Neural-network predictions (not first-principles results).

Calculations on Ga₄CdP₄Se (No. 13) with ML-r2SCAN+rVV10 yield a vib. free energy (1000 K) of -345 meV per atom.

With ML-DFT (r2SCAN), we obtain for delta-Ni₃Nb a vib. free energy (1000 K) of -340 meV per atom.

Calculations on CuCs₂F₄ (No. 176) with ML-DFT (r2SCAN) yield a vib. free energy (1000 K) of -416 meV per atom.

With ML-DFT (r2SCAN), we obtain for strontium vanadate fluoride (No. 176) a vib. free energy (1000 K) of -259 meV per atom.